These calculated values have been blurred a little, so none is exact

formula; system; functional; remark; pairing energy for Nb(Hf)• + S(O)•••• ⇌ (Nb(Hf)–S(O))••••• (positive if bound) [eV]
monoclinic HfO2; Nb(Hf)-S(O) associate; approximate hybrid DFT (HSE06); a level of Nb_Hf–S_O may be missing; -0.79